## amorphous Se-Ge-As (30 at.% Ge and 16 at.% As, balance Se)
ML-r2SCAN+D3 results
remark: a learned potential made the glass
estimated E_gap (excl. tail states): 1.5 eV

## amorphous Se-Ge-As-Si (29 at.% Ge, 18 at.% As and 6 at.% Si, balance Se)
ML-HSE06 results
remark: a learned potential made the glass
estimated E_gap (excl. tail states): 1.9 eV

## amorphous Sb17Ge16S67
ML-HSE06 results
remark: a learned potential made the glass
estimated E_gap (excl. tail states): 2.8 eV

## amorphous silicon strontium lanthanum oxide (Si₀.₆₉Sr₀.₂₉La₀.₀₂O₁.₇)
ML-r²SCAN results
remark: a learned potential made the glass
estimated electronic gap counting tail states: 4.3 eV

## amorphous Ge-As-Te (31 at.% As and 9 at.% Te, balance Ge)
ML-r2SCAN+D3 results
remark: a learned potential made the glass
estimated E_gap (excl. tail states): 1.2 eV

## amorphous silicon yttrium strontium titanium oxide (Si₀.₆₆Y₀.₁₈Sr₀.₁₂Ti₀.₀₄O₁.₇₉)
ML-r²SCAN results
remark: a learned potential made the glass
estimated electronic gap counting tail states: 3.8 eV

## amorphous Si13Se87
ML-r2SCAN+D3 results
remark: a learned potential made the glass
estimated E_gap (excl. tail states): 1.8 eV

## amorphous Si49Ga8Se37Te6
ML-HSE06 results
remark: a learned potential made the glass
estimated E_gap (excl. tail states): 2.1 eV

## amorphous As40Si14Sb38Te8
ML-HSE06 results
remark: a learned potential made the glass
estimated E_gap (excl. tail states): 1.4 eV

## amorphous Se-Ge-Te (31 at.% Ge and 31 at.% Te, balance Se)
ML-HSE06 results
remark: a learned potential made the glass
estimated E_gap (excl. tail states): 1.6 eV

## amorphous Sr62Si33Nb5 oxide
ML-HSE06 results
remark: a learned potential made the glass
estimated electronic gap counting tail states: 4.9 eV

## amorphous Si59In28Sc13 oxynitride with 33% N
ML-r²SCAN results
remark: a learned potential made the glass
estimated electronic gap counting tail states: 2.7 eV

## amorphous silicon lanthanum tantalum oxide (Si₀.₆₂La₀.₂₂Ta₀.₁₆O₁.₉₇)
ML-HSE06 results
remark: a learned potential made the glass
estimated electronic gap counting tail states: 5.5 eV

## amorphous As51Mg42Y7 oxynitride with 20% N
ML-HSE06 results
remark: a learned potential made the glass
estimated electronic gap counting tail states: 3.8 eV

## amorphous As-Se-Si (38 at.% Se and 19 at.% Si, balance As)
ML-HSE06 results
remark: a learned potential made the glass
estimated E_gap (excl. tail states): 2.2 eV

## amorphous Si51Al35Sc14 oxide
ML-r²SCAN results
remark: a learned potential made the glass
estimated electronic gap counting tail states: 4.3 eV